- amorphous Zr0.9Ta0.1O2.05 on InP: ML-r2SCAN with hybrid band edges (remark: a learned potential made the glass; this method failed a lab check) conduction band offset (Zr0.9Ta0.1O2.05 minus InP) 2.06 eV
- film of RuAl (100) [Pm-3m] on TaAs2 (20-1) [C2/m]: ML-r2SCAN+rVV10 (remark: this method failed a lab check) interface separation energy 4.53 J/m²
- β-Al0.25Ga1.75O3/β-Al0.5In0.5GaO3 on β-Al1.5In0.5O3(010): an ML model of a dielectric-dependent hybrid + SOC (remark: this method failed a lab check) barrier height for electrons going from β-Al0.25Ga1.75O3 to β-Al0.5In0.5GaO3 -0.36 eV
- Cs3NaW2O8 [C2/c]: ML-r2SCAN B0 24.0 GPa